R-3m Ba3P2O8 (0001) grown on Fm-3m scandium nitride (100) was studied in ML-r2SCAN+rVV10 with HSE06 band edges, where its valence offset (film less substrate) equals -3.22 eV. Within ML-r2SCAN+rVV10 with HSE06 band edges, I41/a strontium tungstate (001) grown on P63/mmc potassium antimonide (0001) is found to have a valence offset (film less substrate) of -5.13 eV. Within ML-r2SCAN+rVV10 with HSE06 band edges, P42/mnm germanium dioxide (110) grown on Fd-3m bismuth stannate (110) is found to have a valence offset (film less substrate) of -0.95 eV. Within ML-r2SCAN+rVV10 with HSE06 band edges, F-43m CdTe(100) on P-3m1 BaMg2P2(0001) is found to have a valence offset (film less substrate) of 0.07 eV. Pnnm ruthenium diantimonide (010) grown on P63/mmc molybdenum disulfide (0001) was studied in ML-r2SCAN+rVV10 with HSE06 band edges, where its valence offset (film less substrate) equals 0.17 eV. I41/amd Mg2NF (001) grown on Fd-3m silicon (110) was studied in ML-r2SCAN+rVV10 with HSE06 band edges, where its valence offset (film less substrate) equals -1.54 eV. Fm-3m sodium chloride (100) grown on Fm-3m manganese sulfide (100) was studied in ML-r2SCAN+rVV10 with HSE06 band edges, where its valence offset (film less substrate) equals -3.31 eV. I-4 zinc indium telluride (100) grown on P-4m2 InGaSb2 (001) [zincblende (100)] was studied in ML-r2SCAN+rVV10 with HSE06 band edges, where its valence offset (film less substrate) equals -0.91 eV.